Compound; Theory; Valence band offset ΔEv (positive if lower in Tl₂O) [eV]
orthorhombic Na₂S₅(110) grown on rhombohedral Tl₂O(0001); ML-r2SCAN+rVV10 with HSE06 band edges; -0.37